Machine-learning estimates, not calculations

When orthorhombic PtSi(011) deposited on hexagonal YSi2(10-10) is calculated with ML-estimated r²SCAN+rVV10, the work of separation is 1.86 J/m2.